ML estimates (not simulated directly)

ML-r2SCAN+rVV10 predicts that melt-quenched amorphous Si-Al-Zr-Ca-O-N (cation ratio Si:Al:Zr:Ca = 54:31:8:7, N/(N+O) = 0.44) (remark: a learned potential made the glass) has an energy of formation from the elements of -2.24 eV atom⁻¹.

ML-r2SCAN+rVV10 predicts that melt-quenched amorphous In–Ge (12 at.% In and 88 at.% Ge) (remark: a learned potential made the glass) has an energy of formation from the elements of 0.16 eV atom⁻¹.

ML-r²SCAN predicts that amorphous Ga44Ti28Al28 (remark: a learned potential made the glass) has an energy of formation from the elements of -0.22 eV atom⁻¹.

ML-r2SCAN+rVV10 gives melt-quenched amorphous SiKWOx (Si:K:W = 66:21:13) (remark: a learned potential made the glass) an energy of formation from the elements of -2.78 eV atom⁻¹.

ML-r2SCAN+rVV10 gives melt-quenched amorphous NbTaHfOx (Nb:Ta:Hf = 64:25:11) (remark: a learned potential made the glass) an energy of formation from the elements of -2.97 eV atom⁻¹.

ML-r2SCAN+rVV10 gives melt-quenched amorphous TeAlOx (Te:Al = 56:44) (remark: a learned potential made the glass) an energy of formation from the elements of -1.91 eV atom⁻¹.

ML-r2SCAN+rVV10 predicts that amorphous Ti57Fe43 oxide (remark: a learned potential made the glass) has an energy of formation from the elements of -2.85 eV atom⁻¹.

ML-r2SCAN+rVV10 gives amorphous S91La9 oxide (remark: a learned potential made the glass) an energy of formation from the elements of -1.87 eV atom⁻¹.

ML-r2SCAN+rVV10 predicts that melt-quenched amorphous SnZnAlGaOx (Sn:Zn:Al:Ga = 58:19:17:6) (remark: a learned potential made the glass) has an energy of formation from the elements of -1.96 eV atom⁻¹.

ML-r²SCAN gives a-Fe–Ga–P–C (39 at.% Fe, 34 at.% Ga, 13 at.% P and 14 at.% C) (remark: a learned potential made the glass) an energy of formation from the elements of 0.14 eV atom⁻¹.

ML-r2SCAN+rVV10 predicts that amorphous Ti58Y21Nb21 oxide (remark: a learned potential made the glass) has an energy of formation from the elements of -3.35 eV atom⁻¹.

ML-r2SCAN+rVV10 predicts that amorphous Ge44In35Se21 oxide (remark: a learned potential made the glass) has an energy of formation from the elements of -1.67 eV atom⁻¹.

ML-r2SCAN+rVV10 gives amorphous Al73Zr15Y12 oxide (remark: a learned potential made the glass) an energy of formation from the elements of -3.38 eV atom⁻¹.

ML-r²SCAN gives a-Ca–Ti–Mg (74 at.% Ca, 16 at.% Ti and 10 at.% Mg) (remark: a learned potential made the glass) an energy of formation from the elements of 0.15 eV atom⁻¹.

ML-r2SCAN+rVV10 gives melt-quenched amorphous Ge–As–Te (26 at.% Ge, 2 at.% As and 72 at.% Te) (remark: a learned potential made the glass) an energy of formation from the elements of 0.08 eV atom⁻¹.

ML-r2SCAN+rVV10 predicts that melt-quenched amorphous SiLiPOx (Si:Li:P = 43:33:24) (remark: a learned potential made the glass) has an energy of formation from the elements of -2.71 eV atom⁻¹.